{"formula": "glassy Zr0.81Si0.19O0.8N0.8", "xc": "ML-r2SCAN+rVV10", "remark": "a learned potential made the glass", "Young's modulus [GPa]": 148}
{"formula": "glassy Zr0.91Ti0.09O1.607N0.262", "xc": "ML-r2SCAN+rVV10", "remark": "a learned potential made the glass", "Young's modulus [GPa]": 144}
{"formula": "glassy Sn0.98B0.02O1.167N0.549", "xc": "ML-r2SCAN+rVV10", "remark": "a learned potential made the glass", "Young's modulus [GPa]": 111}
{"formula": "glassy 47.7In2O3–21.9ZnO–21.9TiO2–8.6Ga2O3 (mol%)", "xc": "ML-r2SCAN+rVV10", "remark": "a learned potential made the glass", "Young's modulus [GPa]": 108}
{"formula": "glassy Sb40Si17S38Se5", "xc": "ML-r2SCAN+rVV10", "remark": "a learned potential made the glass", "Young's modulus [GPa]": 20.3}
{"formula": "melt-quenched amorphous Nb67Ta33", "xc": "ML-r2SCAN", "remark": "a learned potential made the glass; the modulus is about 15% above a fully relaxed glass's", "Young's modulus [GPa]": 107}
{"formula": "glassy 37.8B2O3–42.5SiO2–19.7Al2O3 (mol%)", "xc": "ML-r2SCAN+rVV10", "remark": "a learned potential made the glass", "Young's modulus [GPa]": 50.7}
{"formula": "glassy Mo61S39", "xc": "ML-r2SCAN", "remark": "a learned potential made the glass; the modulus is about 15% above a fully relaxed glass's", "Young's modulus [GPa]": 135}
{"formula": "glassy 65SnO2–30ZnO–5HfO2 (mol%)", "xc": "ML-r2SCAN+rVV10", "remark": "a learned potential made the glass", "Young's modulus [GPa]": 123}
{"formula": "glassy 37Al2O3–31.5SrO–23.3TiO2–8.2HfO2 (mol%)", "xc": "ML-r2SCAN+rVV10", "remark": "a learned potential made the glass", "Young's modulus [GPa]": 99}
{"formula": "glassy 54.8HfO2–37.6GeO2–7.5La2O3 (mol%)", "xc": "ML-r2SCAN+rVV10", "remark": "a learned potential made the glass", "Young's modulus [GPa]": 105}
{"formula": "amorphous As76Ge24 oxynitride with 20% N", "xc": "ML-r2SCAN+rVV10", "remark": "a learned potential made the glass", "Young's modulus [GPa]": 54}